Estimates only: a machine-learned model predicted what each named method would give, and no value below is a calculation or measurement. Some random noise has been added.

The value we adopt for the estimated hybrid DFT (HSE06) interstitial-to-cluster binding energy of the complex formed when an interstitial boron atom joins a complex of one vacancy and three Sn on adjoining lattice sites in diamond cubic silicon (Fd3̄m, #227) (remark: all defects neutral) is about 5.60 eV.
In the estimated hybrid DFT (HSE06) description of interstitial F next to interstitial Li in diamond-cubic Ge (Fd-3m), the pair binding energy (neutral defects, isolated defects minus complex) is 1.15 eV.
If you need the binding energy E$_b$ (neutral defects, isolated defects minus complex) for the complex formed by a vanadium substitutional on germanium and a strontium substitutional on silicon in zinc-blende SiGe (ordered alloy), estimated hybrid DFT (HSE06) gives about 2.7 eV.
The predicted E_b (neutral defects, positive means attraction) for Ag on Ge's site next to Bi on Ge's site in diamond-cubic Ge (Fd-3m), using estimated hybrid DFT (HSE06), is 1.26 eV.
For the Fe–Ti complex (Fe$_\text{Si}$–Ti$_\text{i}$) in Si-I, the binding energy (positive if they attract) (between neutral defects) at the estimated hybrid DFT (HSE06) level of theory is 2.1 eV.
For a system consisting of the copper-magnesium pair (Cu$_{Ge}$–Mg$_{Ge}$) in zinc-blende Si$_{0.5}$Ge$_{0.5}$ (ordered alloy), the estimated hybrid DFT (HSE06) binding energy (positive if they attract) (between neutral defects) is 0.64 eV.
When the hafnium-tungsten pair (Hf_i–W_i) in zinc-blende Si0.5Ge0.5 (#216, an ordered alloy) is treated with estimated hybrid DFT (HSE06), the binding energy (energy released on pairing) for neutral pair from neutral constituents is 0.95 eV.
Based on estimated hybrid DFT (HSE06), the binding energy (positive if they attract) (between neutral defects) for the Mg–Be complex (MgGe–BeSi) in zinc-blende GeSi (ordered alloy) is estimated at 1.10 eV.
The binding energy (positive if they attract) (between neutral defects) obtained with estimated hybrid DFT (HSE06) for the H-O pair (H_i–O_Ge) in diamond-cubic Ge is about 1.8 eV.
Here the binding energy E_b for neutral pair from neutral constituents (> 0 is attractive) for the lithium–tantalum complex (Li_Si–Ta_Si) in diamond cubic silicon (Fd3̄m) is given by estimated hybrid DFT (HSE06) as about 3.5 eV.
Property: binding energy of the complex for neutral defects (energy released on pairing); system: Mg on Ge's site next to interstitial F in zinc-blende SiGe (F-43m, an ordered alloy); estimated hybrid DFT (HSE06) value: 1.87 eV.
